Calculated results with some random noise added

Substitutional titanium on the hafnium site complexed with a nitrogen interstitial in monoclinic HfO2 (P21/c) was studied in approximate HSE (remark: Ti_Hf–N_i can rearrange into a lower defect), where its ε(+2/+1) − E_v equals 1.77 eV.